Learned estimates of DFT results (not calculations)

Crystal, Symmetry, Case, Method, Surface energy [J/m²]
CoFe2NNi(112) slab, P4/mmm, -, ML-r2SCAN meta-GGA, 1.9
CsRb5H6, Pc, (102) surface, ML-r2SCAN meta-GGA, 0.2